Learned estimates of DFT results for real and hypothetical materials (not calculations).

Q: What does an ML model of a dielectric-dependent hybrid + SOC give for SrSnO3/BaTi0.25Ge0.75O3 on BaSnO3(001) (remark: this method failed a lab check)?
A: The electron barrier from the first layer into the second is -0.54 eV.